a Ru(10-11) contact to WSSe monolayer (S side down) was studied in ML-r²SCAN+rVV10 with HSE06 band edges (remark: this method failed a lab check), where its n-SBH equals 0.74 eV.

The (11-1) face of Hg8K16Te7S2 (P-1, #2) was studied in ML-r²SCAN+rVV10, where its valence band maximum below the vacuum level equals 3.57 eV.